Machine-learning estimates, not calculations

[estimated HSE06] cubic gallium antimonide, Li–P defect pair (LiGa–PGa): binding energy E_b for Li_Ga²⁻ + P_Ga²⁺ -> (Li_Ga–P_Ga)⁰ (isolated defects minus complex) = 0.94 eV
[ML-HSE06] α-Al2O3 (R-3c), Sn on Al's site next to Zn on Al's site: binding energy E_b for neutral defects (isolated defects minus complex) = 5.56 eV
[ML-HSE06] rutile germania (P42/mnm, #136), Sc–Na defect pair (Sc_Ge–Na_i): binding energy E_b for Sc_Ge⁰ + Na_i⁺ -> (Sc_Ge–Na_i)⁺ (isolated defects minus complex) = 0.31 eV
[estimated HSE06] wurtzite ZnO (P63mc), Sc on Zn's site next to Ti on Zn's site: binding energy E_b for Sc_Zn⁺ + Ti_Zn²⁺ -> (Sc_Zn–Ti_Zn)³⁺ (isolated defects minus complex) = -0.84 eV
[ML-HSE06] monoclinic zirconium dioxide (P21/c, #14), Al–Ba defect pair (AlZr–BaZr): binding energy E_b for Al_Zr⁰ + Ba_Zr⁰ -> (Al_Zr–Ba_Zr)⁰ (isolated defects minus complex) = 1.89 eV
[ML-predicted HSE06] cubic Sc2O3 (Ia-3), F on O's site next to Ta on Sc's site: binding energy E_b for F_O⁰ + Ta_Sc⁰ -> (F_O–Ta_Sc)⁰ (isolated defects minus complex) = 0.49 eV
[estimated HSE06] diamond cubic silicon, P–K defect pair (P_Si–K_i): binding energy E_b for P_Si⁺ + K_i⁺ + 2 e⁻ -> (P_Si–K_i)⁰ (isolated defects minus complex) = 0.08 eV
[ML-predicted HSE06] C (Fd-3m), S on C's site next to interstitial Ni: binding energy E_b for S_C⁺ + Ni_i⁰ -> (S_C–Ni_i)⁺ (isolated defects minus complex) = 1.45 eV
[estimated HSE06] bixbyite indium(III) oxide, Re–Si defect pair (ReIn–SiIn): binding energy E_b for Re_In⁴⁺ + Si_In⁺ -> (Re_In–Si_In)⁵⁺ (isolated defects minus complex) = -0.5 eV
[surrogate HSE06] IGZO (P2/m, #10), Hf–vacancy defect pair (HfGa–VZn), ordered mixed crystal: binding energy E_b for Hf_Ga⁺ + V_Zn²⁻ -> (Hf_Ga–V_Zn)⁻ (isolated defects minus complex) = 1.01 eV
[ML-estimated HSE06] zinc-blende InP (F-43m), C on In's site next to Sc on In's site: binding energy E_b for neutral defects (isolated defects minus complex) = 0.11 eV
[ML-predicted HSE06] m-hafnia, La–N defect pair (La_Hf–N_i): binding energy E_b for La_Hf⁻ + N_i⁰ -> (La_Hf–N_i)⁻ (isolated defects minus complex) = 0.46 eV